We used a machine-learned model to estimate what the named method would give for every value below; these are not calculations or measurements. Some random noise has been added.

The trapping energy (energy released when the neutral cluster binds one more neutral interstitial) that ML-HSE06 assigns to an interstitial Nb atom added to the vacancy-centred SbV cluster in Si is 2.70 eV.
Using ML-HSE06, we find that the association energy (energy released on pairing, with all species neutral) for substitutional Co on the Ge site and a single Cu interstitial on neighbouring sites in SiGe, ordered as zinc blende (the real alloy is random) is 2.0 eV.
Within the ML-HSE06 approximation, the total binding energy (neutral cluster relative to all its separate neutral parts, positive if bound) for a vacancy with two N and one Mg on neighbouring lattice sites in Ge takes the value about 5.1 eV.
Result for one Pt atom in place of a host Si atom and Be substituting for Ge side by side in SiGe (F-43m) (remark: all defects neutral), ML-HSE06 level, pair binding energy: about 0.84 eV.
When substitutional Br on the Ge site and Ru on the Ge sublattice side by side in SiGe, ordered as zinc blende (the real alloy is random) is treated with ML-HSE06, the neutral-pair binding energy (positive when the pair is more stable than its separate neutral parts) is 1.7 eV.
